Estimates from a network trained on simulations

crystal & symmetry & system & functional & remark & result \\
\hline
AuBa$_{8}$P$_{5}$ & I-4, No. 82 & - & ML-r2SCAN+rVV10 & - & estimated E$_{gap}$ 1.2 eV \\
Ag$_{4}$PuK$_{4}$Sb$_{2}$Se$_{11}$ & I-42m, No. 121 & neutral Se vacancy defect, at the Se-rich extreme & ML-HSE06 & - & E$_{f}$ 0.8 eV \\
AlGaN$_{2}$ (0001) covered by Pd$_{3}$B & - & - & ML-r2SCAN & - & interfacial energy 1.3 J m⁻² \\
PbTiO$_{3}$–LaIn$_{0.5}$Al$_{0.5}$O$_{3}$ heterointerface, strained to NaNbO$_{3}$ (001) & - & - & an ML model of a dielectric-dependent hybrid with spin–orbit coupling & this method failed a lab check & conduction band offset E$_{c}$(LaAl$_{0.5}$In$_{0.5}$O$_{3}$) − E$_{c}$(PbTiO$_{3}$) 2.8 eV \\